Surrogate-model predictions

At the ML-estimated DFT-HSE06 level, Ga on In's site next to Y on In's site in bixbyite In2O3 (Ia-3) (remark: shallow levels aren't counted) shows a transition level below conduction band (+1/0) of 2.26 eV. According to ML-DFT-HSE06, a defect pair of oxygen substituting for carbon and beryllium substituting for silicon (OC–BeSi) in zinc-blende SiC has a binding energy (positive if they attract) (Fermi level at the conduction band's bottom) of 3.1 eV. According to estimated DFT-HSE06, Sᵢ migration in wurtzite BeO (No. 186) (-2 charge state) has a migration barrier of 2.32 eV. At the surrogate DFT-HSE06 level, a defect pair of zinc substituting for hafnium and titanium substituting for hafnium (ZnHf–TiHf) in monoclinic HfZrO₄ (No. 7) (an ordered alloy) (remark: shallow levels aren't counted) shows a transition level above valence band (+1/0) of 0.62 eV.